Estimated by a model fitted to DFT

Crystal & Method & Remark & W_sep [J/m^2] \\
\hline
I4/mmm Pt2Si(100) on Pm-3m HoRh(110) & estimated r2SCAN+rVV10 & - & 3.4 \\
Co2FeAl (110) [Fm-3m]/Tc (10-11) [P63/mmc] stack & estimated r2SCAN+rVV10 & - & 5.21 \\
NiSb2 (101) [Pnnm]/AgLaOS (001) [P4/nmm] stack & estimated r2SCAN+rVV10 & this method failed a lab check: work of separation & 1.24 \\
AuZn (111) [Pm-3m]/Ti3InN (111) [Pm-3m] stack & estimated r2SCAN+rVV10 & - & 2.87 \\
P4/mmm MnGa(001) on I4/m Zr5Te4(110) & estimated r2SCAN+rVV10 & - & 1.74 \\
VN (100) [Fm-3m]/ZrSi2 (021) [Cmcm] stack & estimated r2SCAN+rVV10 & - & 1.45 \\
Sr (001)/W2B (101) interface & estimated r2SCAN+rVV10 & this method has passed no lab check, and failed one on pairs that react & 2.19 \\
CrB4 (100) [Pnnm]/SrN2O6 (100) [Pa-3] stack & estimated r2SCAN+rVV10 & this method failed a lab check: work of separation & 2.32 \\
I-42d ZnSiAs2(110) on Fm-3m RbCl(100) & estimated r2SCAN+rVV10 & - & 0.2 \\
Sr2NI (0001) [R-3m]/AgScSe2 (10-10) [P-3m1] stack & estimated r2SCAN+rVV10 & - & 0.98 \\
Zr (0001)/tetragonal zirconia-type ZrO2 (101) interface & estimated r2SCAN+rVV10 & this method failed a lab check: a work of adhesion's change between two substrates & 2.23 \\
CaMoO4 (101) [I41/a]/CdAs2 (110) [I4122] stack & estimated r2SCAN+rVV10 & - & 0.73 \\
Pm-3m TmAu(110) on I4/m Ba2CaWO6(112) & estimated r2SCAN+rVV10 & this method failed a lab check: work of separation & 1.9 \\
ZnAl2Se4 (001) [I-4]/SrZnF4 (001) [I41/a] stack & estimated r2SCAN+rVV10 & - & 1.18 \\
LaZn (110) [Pm-3m]/Ir3Si (110) [I4/mcm] stack & estimated r2SCAN+rVV10 & - & 4.21 \\
NiGe (001) [Pnma]/BaMg2As2 (10-11) [P-3m1] stack & estimated r2SCAN+rVV10 & this method failed a lab check: work of separation & 0.98 \\